Wherever a method is named below, the value is a machine-learned estimate of what it would give, not a calculation or measurement. Some random noise has been added.

For the pairwise binding energy of the Ni_B substitutional defect in the first coordination shell of an interstitial Hf atom in cubic BN (remark: all defects neutral), ML-estimated HSE06 yields 4.62 eV.
As for a defect pair in CaF2 with Na occupying one Ca site next to one Sc atom in place of a host Ca atom, the pair binding energy (neutral charge states, negative if unbound) with ML-estimated HSE06 comes out at 7.2 eV.
Result for Y2O3 with the C interstitial sitting right next to the Ga-on-Y substitution (remark: all defects neutral), ML-estimated HSE06 level, binding energy: 2.0 eV.
ML-estimated HSE06 binding energy (neutral pair relative to its separate neutral parts, positive if bound) for one P atom in place of a host Ti atom in the first coordination shell of a single H atom replacing O in rutile TiO2: 2.7 eV.
Checked the ML-estimated HSE06 defect binding energy (pair and separate parts all uncharged, positive means bound) for the 1NN complex of interstitial Co with the Te_O substitutional defect in monoclinic ZrO2 and got 0.1 eV.
As for one Pt atom in place of a host Hf atom next to the Ag_i defect in hafnon, HfSiO4, the pair binding strength (energy by which the neutral pair lies below its separate neutral constituents) with ML-estimated HSE06 comes out at 6.33 eV.
The defect-pair binding energy (all species neutral, positive for attraction) obtained with ML-estimated HSE06 for interstitial Li as a nearest neighbour of Sr at a site normally held by Ti in TiO2 (I41/amd) is about 3.6 eV.
Method: ML-estimated HSE06; property: pair binding energy (neutral charge states, negative if unbound); structure: one Sb atom in place of a host O atom in the first coordination shell of Ti substituting for Sn in rutile SnO2; value: -0.1 eV.
For an interstitial C atom immediately neighbouring Sb substituting for N in BN (F-43m), the neutral-pair binding energy (positive when the pair is more stable than its separate neutral parts) expected from ML-estimated HSE06 is 1.9 eV.
Q: What is the ML-estimated HSE06 binding energy (drop in energy from two distant neutral defects to one neutral pair) for an interstitial C atom immediately neighbouring Na at an interstitial site in Cu2O? A: 1.8 eV.
Going by ML-estimated HSE06, the pair binding energy for a defect pair in rock-salt MgO with P at a site normally held by O next to H substituting for O (remark: all defects neutral) should be about 1.4 eV.
This section concerns BAs containing substitutional Hf on the B site and the Sc_B substitutional defect as nearest neighbours, whose association energy (energy released on pairing, with all species neutral) in ML-estimated HSE06 is 0.9 eV.
According to ML-estimated HSE06, the pairing energy (isolated neutral defects minus neutral pair, positive if bound) for Sc2O3 (Ia-3) with an extra Co atom between lattice sites sitting right next to the Re_Sc substitutional defect equals about 1.8 eV.
For a complex of the Zn interstitial and S at a site normally held by O at nearest-neighbour separation in TiO2 (P42/mnm), ML-estimated HSE06 gives the binding energy (cost of moving the two defects far apart, all species neutral) as 0.3 eV.
For a system consisting of the Cl interstitial adjacent to Cd at a site normally held by Zn in ZnS, the ML-estimated HSE06 binding energy (cost of moving the two defects far apart, all species neutral) is about 0.5 eV.
Property: complex binding energy (sum of the two neutral formation energies minus that of the neutral pair); system: the first-neighbour pair formed by the Cr interstitial and an interstitial vanadium atom in θ-Al2O3; ML-estimated HSE06 value: 2.41 eV.
ML-estimated HSE06 predicts the defect-pair binding energy for a vacancy left by a missing O atom as a nearest neighbour of P at a site normally held by O in crystalline InGaZnO4, with Ga and Zn ordered in rows (remark: all defects neutral) to be 2.15 eV.
